Machine-learning estimates, not calculations

ML-estimated HSE06 gives a vacancy of Si next to interstitial F in α-quartz SiO2 (P3221) (remark: shallow levels aren't counted) a transition level above valence band (-3/-5) of 6.27 eV.
surrogate HSE06 gives the Lu_Hf-Sc_Hf complex in polar orthorhombic HfO2 a pair binding energy (Lu_Hf(0) + Sc_Hf(+1) → Lu_Hf–Sc_Hf(+1)) of 0.85 eV.
ML-HSE06 predicts that the C_O-Ca_Zr pair in Hf0.5Zr0.5O2 in hafnia's polar orthorhombic form, with Hf and Zr in alternate (001) planes (remark: shallow levels aren't counted) has a position of the +2/0 level above the VBM of 3.24 eV.
surrogate HSE06 gives Ti occupying one Ga site immediately neighbouring one Fe atom in an interstitial position in alpha-GaN a complex binding energy with E_F at mid-gap of -0.36 eV.